# Neural-network predictions for possibly hypothetical materials (not first-principles results)

According to an ML model of the study of a defect (r2SCAN+rVV10, against HSE06's band edges), Li substituting for Zn (Li_{Zn}) in ordered ZnTe0.75Se0.25 [P-43m] (remark: further charges may be stable) has a defect formation energy E_f (E_F at midgap, most favorable chemical potentials) of -0.07 eV. At the ML-r2SCAN+rVV10 with HSE06 band edges level, F substituting for Te (F_{Te}) in Cu2HgSiTe3Se [Cm] (growth conditions most conducive to defect formation) (remark: further charges may be stable) shows a defect formation energy with E_F halfway between the VBM and CBM of 1.50 eV. According to ML-r2SCAN+rVV10 with HSE06 band edges, Eu substituting for In (Eu_{In}) in In2Te3 [I41md] (growth conditions most conducive to defect formation) (remark: further charges may be stable) has a defect formation energy with E_F halfway between the VBM and CBM of 1.38 eV. At the ML-r2SCAN+rVV10 with HSE06 band edges level, antisite Zn on the In sublattice (Zn_{In}) in ZnInAsS [R3m] (growth conditions most conducive to defect formation) (remark: further charges may be stable) shows a defect formation energy with E_F halfway between the VBM and CBM of 0.14 eV. At the ML-r2SCAN with HSE06 band edges level, antisite Ti on the Th sublattice (Ti_{Th}) in ThTiO4 [P-1] (growth conditions most conducive to defect formation) (remark: further charges may be stable) shows a defect formation energy with E_F halfway between the VBM and CBM of 1.50 eV. According to ML-r2SCAN with HSE06 band edges, Y substituting for Ti (Y_{Ti}) in ZnTiO3 [R-3] (growth conditions most conducive to defect formation) (remark: further charges may be stable) has a defect formation energy with E_F halfway between the VBM and CBM of 1.34 eV. At the ML model of the study of a defect (r2SCAN+rVV10, against HSE06's band edges) level, H at an interstitial site (H_{i}) in Bi2S3 [Pnma] (remark: further charges may be stable) shows a defect formation energy E_f (E_F at midgap, most favorable chemical potentials) of 0.47 eV. According to ML-r2SCAN with HSE06 band edges, Ca vacancy in BaCaSi [R3c] (in the growth that favours it most) (remark: further charges may be stable) has a defect formation energy with E_F halfway between the VBM and CBM of 1.86 eV.